LaIn3Br6 in P21/c by ML-r2SCAN+rVV10 shifted to the HSE06 gap => direct-transition absorption onset at α = 10 × 10⁴ cm⁻¹ 3.76 eV
Ca12Zn4In6CoSn in P4/mmm, No. 123 by ML-r2SCAN => −Re(ε)/Im(ε) at a wavelength of 633 nm 0.60
KLiSiF6 in P312, No. 149 by ML-r2SCAN+rVV10 => Young's modulus E 45.7 GPa
La-terminated La2SiO5 (010)/Sb (0001) interface by ML-r2SCAN+rVV10 (remark: this method failed a lab check) => effective work of adhesion min(W_sep, 2γ_metal) 0.354 J/m^2
CaCu4Bi2 in P42/mnm, No. 136 by ML-r2SCAN => electronic density of states at the Fermi level N(E_F) 0.265 per eV per atom
La8Ga in I4/mmm, No. 139 by ML-r2SCAN => ρλ along the worst axis 18.9 ×10⁻¹⁶ Ω m²
AlInSnTe4 in I-4, No. 82 by ML-r2SCAN+rVV10 => shear-wave speed c_s 1.27 km/s
Lu3Ni4P4O2 in I4/mmm, No. 139 by ML-r2SCAN => Fermi velocity v_F (rms) 4.40 ×10⁵ m/s
KNpBr6 in R-3, No. 148 by ML-r2SCAN+rVV10 shifted to the HSE06 gap => estimated absorption edge offset above E_g 0.134 eV
Mg5In6Ge in Immm by ML-r2SCAN => reflectance at 450 nm 84.9 %
YTeO3(NO3) in Cmce, No. 64 by ML-r2SCAN+rVV10 shifted to the HSE06 gap => ideal solar cell efficiency η (thickness L = 0.5 μm, direct absorption) 0.0 %
Sc3Hf in Pmm2, No. 25 by ML-r2SCAN => Fermi velocity v_F (rms) 2.36 ×10⁵ m/s